ML estimates for known or invented materials (not simulated directly):

## cubic AlSb(100) contacted by orthorhombic ZrSi2(010)
ML-r2SCAN+rVV10 with HSE06 band edges results
remark: this method failed a lab check
p-type SBH: 0.46 eV

## P42/mnm MoO2(101) on P-3m1 La2O3(01-11)
ML-r2SCAN+rVV10 with HSE06 band edges results
remark: this method failed a lab check
p-type SBH: 3.27 eV

## cubic K2S(111) contacted by orthorhombic WTe2(001), fit 2
ML-r2SCAN+rVV10 with HSE06 band edges results
remark: this method failed a lab check
p-type SBH: 0.61 eV

## Pm-3m MgAg(110) on P-4m2 AlInAs2(100) [zincblende (110)]
ML-r2SCAN+rVV10 with HSE06 band edges results
remark: this method failed a lab check
p-type SBH: 0.81 eV